Properties predicted by machine learning for real and hypothetical materials:

Formula & Symmetry & Functional & First-order pressure coefficient of the electronic gap [meV/GPa] \\
\hline
K3Hf2Mg3Cu8P9O35 & P-6c2 & ML-r²SCAN & 5 \\
Pb2Cu(BO3)2 & P21/c & ML-r²SCAN & -14 \\
Y5Mn2Cl6F6 & C2/c & ML-r²SCAN+U & -5 \\
Sr3GaIrO6 & R-3c & ML-r²SCAN & 45 \\
Sr2YLiS4 & P2/m & ML-r²SCAN & -50 \\
BaSr2NP & P4mm & ML-r²SCAN+rVV10 & -44 \\
Te3As4Au2Se6 & Cm & ML-r²SCAN+rVV10 & -77 \\
MnHAs2O7 & P21/c & ML-r²SCAN+U & -11 \\
K2CuBAs2O8 & P21/c & ML-r²SCAN & 5 \\
CuP2O6 (copper metaphosphate) & C2/c & ML-r²SCAN & -12 \\
Sn2MoF8 & C2/m & ML-r²SCAN+U & -64 \\
BeZn2CdCoP7 & P21/m & ML-r²SCAN & -6 \\
La2KCuO2Se2 & P-4m2 & ML-r²SCAN & 40 \\
Pb5Sn3Ti2O15 & I41 & ML-r²SCAN & 5 \\
VIrSn & F-43m & ML-r²SCAN & -1 \\
CsAgP7Au2 & P213 & ML-r²SCAN & -7 \\
YPtSb & F-43m & ML-r²SCAN & 76 \\
Y2NiTiO6 & P21/c & ML-r²SCAN+U & -5 \\
BiGaS3 & Ama2 & ML-r²SCAN+rVV10 & -72 \\
La6CrFeO12 & Pbcm & ML-r²SCAN+U & -14 \\
Tl2MnZrTe4 & I-42m & ML-r²SCAN+rVV10 & -127 \\
HfHKN4O & P21/c & ML-r²SCAN+rVV10 & -9 \\
ordered MgGeAs0.5P1.5 & C2 & ML-r²SCAN+rVV10 & 15 \\